Crystal, Space group, Method, Result
BiScO₄, "P4̄2₁m, tetragonal", ML-r2SCAN+U, mean linear CTE at 300 K 5 ppm/°C
Ba₂IrNbO₆, "Fm3̄m, cubic", ML-r2SCAN, ε(0) 22
SrZn3Al, I4mm, ML-r2SCAN, shear modulus of elasticity 28 GPa
Cs₈Se₈S₇O₂₁, "Pm, monoclinic", ML-r2SCAN, bulk modulus K 13 GPa